Approximate values: calculated results with some random noise added.

The table lists the approximate r2SCAN+rVV10 with HSE06 band edges p-SBH for PtSi(101)/PtO2(010) (remark: this method failed a lab check: a barrier's change between two metals on one substrate) as about 1.02 eV.
Property: p-SBH; system: Ti2GaC(0001)/Ga2AsP(100) [zincblende (110)] (remark: this method failed a lab check: a barrier's change between two metals on one substrate); approximate r2SCAN+rVV10 with HSE06 band edges value: 0.96 eV.
With the approximate r2SCAN+rVV10 with HSE06 band edges functional, the p-SBH for TiAl(101)/GdScO3(110) (remark: this method failed a lab check: a barrier's change between two metals on one substrate; 4f levels left out) works out to about 4.26 eV.
For Pd7Se4(100)/SnO(001) (remark: this method failed a lab check: a barrier's change between two metals on one substrate), the p-SBH expected from approximate r2SCAN+rVV10 with HSE06 band edges is about 0.50 eV.
In the approximate r2SCAN with HSE06 band edges description of CoZn13 on Si(110) (remark: this method failed its lab check), the p-SBH is 0.2 eV.
Here the p-SBH for Ge(100) contacted by Ti3Rh5 (remark: this method failed its lab check) is given by approximate r2SCAN with HSE06 band edges as about 0.51 eV.
Modelling Mg2Er on CdS(0001) (remark: this method failed its lab check; 4f levels left out) with approximate r2SCAN with HSE06 band edges, one finds that the p-SBH is 2.95 eV.
For Si(110) contacted by PtSn2 (remark: this method failed its lab check), the p-SBH expected from approximate r2SCAN with HSE06 band edges is about 0.15 eV.
Method: approximate r2SCAN+rVV10 with HSE06 band edges; property: p-SBH; structure: Mo2C(010)/hexagonal GaN(10-10) (remark: this method failed a lab check: a barrier's change between two metals on one substrate); value: 2.87 eV.
The approximate r2SCAN with hybrid band edges functional places the valence band step from the insulator to the semiconductor for GaSb with an a-Ti0.6Hf0.4O2 overlayer (remark: a learned potential made the glass; this method failed its lab check) at about 2.94 eV.
Question: For Er3Si5 on Si(110), with segregated Ti (remark: this method failed its lab check; 4f levels left out), what is the p-SBH in approximate r2SCAN with HSE06 band edges? Answer: 0.20 eV.
